amorphous Hf76Zr16Cu8 oxide
functional: ML-r2SCAN with HSE06's shift
remark: a learned potential made the glass; this method failed a lab check
predicted Tauc gap: 4.74 eV